Machine-learning estimates, not calculations

formula  functional  remark  interfacial work of separation [J/m^2]
Os(0001) on Sn-ended CaSnO3(010) (orthorhombic perovskite structure)  estimated r²SCAN+rVV10  this method failed a lab check: a work of adhesion's change between two substrates  2.2
C2/m Nb2Se(100) on Pn-3m Ag2O(110)  estimated r²SCAN+rVV10  this method failed a lab check: work of separation  3.2
hexagonal La(0001)/Cd₂GeAs₄(100) interface  estimated r²SCAN+rVV10  this method failed a lab check: work of separation  2.1
Pb₂O₃(101̄)/InP(100) interface  estimated r²SCAN+rVV10  -  2